At the ML-r²SCAN+rVV10 level, Ba12Si2SnSb12 [P4_2/nmc] (calculated at 300 K) shows an isotopically pure lattice thermal conductivity of 1.0 W m-1 K-1. At the ML-r²SCAN+U level, Ca and O on each other's sites in Ca2Mn2O7 [P-1] (charge: 0) shows an antisite pair formation energy (nearby sites) of 5.5 eV. At the ML-r²SCAN+rVV10 with HSE06 band edges level, a film of LaPb3(100) on BiPO4(0001) (remark: this method failed a lab check) shows a barrier height ΦBn of 1.6 eV. According to ML-r²SCAN+rVV10, AlAc3Te6 [Cmc2_1] has a B0 of 38 GPa. At the ML-r²SCAN level, (In2O3)0.439(SiO2)0.561 glass (remark: a learned potential made the glass) shows a static k value of 11. According to an ML model of the study of adsorption in HSE06+D4 (starting from r²SCAN's structures), the (111) Pt3CaP surface [P4/nmm] has a H adsorption energy (HSE06+D4) of -0.8 eV. According to ML-HSE, Mo7MgNi24O48 [P1] has an estimated bandgap of 1.5 eV. At the ML-HSE06 with spin–orbit coupling level, GaP1−xSbx (x = 0.625)/AlxGa1−xAs (x = 0.25) (substrate: GaAs(001)) (remark: this method failed a lab check) shows a ΔEv (GaP0.375Sb0.625 relative to Al0.25Ga0.75As) of 0.8 eV. According to ML-r²SCAN+U, FeHg2AgF8 [P-1] has an E_form of -1.9 eV/atom. At the ML-r²SCAN level, TaLaS2 [P6_3/mmc] shows a plasma energy ħω_p of 2.5 eV. At the ML-HSE level, the (10-10) surface of NH4MnBr3 [P63] (from the bulk band edges) shows an ionisation energy of 6.9 eV. According to ML-r²SCAN, Fe3Zr4Si3 [P4/mcc] has a plasma energy ħω_p of 2.0 eV.